Estimates from a network trained on simulations (not calculations):

1. Ho₂MnB₄O₁₀ (P2₁/c): ML-r²SCAN+U vibrational free energy F_vib at T = 100 K 101.8 meV/atom
2. CaScTi₂N₄ (R3̄m): ML-r2SCAN total magnetic moment per atom 0.000 μB/atom
3. Y3TaO7 (P-1), at 300 K: ML-r2SCAN percentage of lattice thermal conductivity from wave-like tunnelling 21.5
4. HgTe₃ (R3̄m): ML-r²SCAN+rVV10 ε2^inter(2 eV) 15.7
5. Ti₂AlGaBIr₂Rh₂ (Cmm2): ML-r2SCAN ε2^inter(3 eV) 21.7
6. BaMgAl₄Ga₃Sn (P6̄m2): ML-r2SCAN spectral width of the indefinite-permittivity range 0.000 eV
7. SiAs₂Se₇ (P2₁/c), T/K = 300: ML-r²SCAN+rVV10 100 × τ_4ph⁻¹/τ_total⁻¹ for heat-carrying modes 15.0
8. Y₃Pt₂Au (Cmmm): ML-r2SCAN mean interband ε″ (800–2500 nm) 11.5
9. Li₂SnO₂ (Cmc2₁): ML-r²SCAN+U B 43 GPa
10. Ca2ZnBiS (Cc): ML-r²SCAN+rVV10 and r²SCAN single-crystal elastic constant C33 69 GPa
11. YZrFeIr (F4̄3m): ML-r2SCAN E_coh with spin-orbit coupling 5.61 eV/atom
12. Au₃Si₂Sb₂ (C2/m): ML-r2SCAN compressional wave velocity 3.31 km s⁻¹
13. CaPt₅Au₇ (Imm2): ML-r2SCAN E_coh with spin-orbit coupling 4.28 eV/atom
14. Gd₂MnSe (Cmcm): ML-r2SCAN single-crystal elastic constant C44 37.4 GPa
15. cesium yttrium pyrophosphate (CsYP₂O₇) (C2/m): ML-r2SCAN Poisson's ratio (μ) 0.254
16. Sn(TeO3)2 (P21/c): ML-HSE06 RI 1.88